Estimates, from a fitted model

# ML-estimated linear thermal expansion coefficient [10⁻⁶/K]; ML-estimated formation enthalpy [eV/atom]; ML-estimated total thermal conductivity [W/(m K)]
Hf4TaC4.3S0.4 | 7.2 -1.0 21.1
CuLa | 14.6 -0.15 20.1
Mg3(AsSe4)2 | 14.5 -0.71 1.45
N50Sn23 | 6.0 0.22 46.7
Fe2N0.585O0.065C0.27 | 17.0 -0.07 5.4
ClO6Sc2Y | 11.9 -3.0 2.68
As2Mg3O8 | 9.0 -2.4 4.83
AlB2-type Si2Yb | 13.8 -0.56 21.1
Ca3Cl12Sb2 | 23.2 -1.9 0.79
AsO6TlW | 11.3 -1.7 1.74
WSe1.3O0.7 | 7.6 -1.0 14.1
ZnS0.01Se0.99 (No. 216) | 7.8 -0.9 11.3
Al0.97Ga0.03As | 4.5 -0.58 35.3
P0.97Si0.03 | 11.6 -0.03 8.8
Be0.8Zn0.2Al2O4 (Pnma) | 7.3 -3.3 13.5
Li0.4S0.6 | 26.8 -0.9 2.35
CaPrFeO4 | 10.4 -2.9 4.01
IrNdO6Ti | 6.4 -2.5 3.20
Ni0.31Cr2Co0.69O4 | 7.9 -2.1 6.5
NiGeO3 | 9.0 -1.7 9.7
LaCr0.8Mg0.2O3 | 8.8 -3.2 3.41
Al4C4Ge | 7.4 -0.15 11.4
Ba3In2As4 (Pnna) | 13.1 -1.0 1.04
I4Pb | 35.3 -0.32 0.454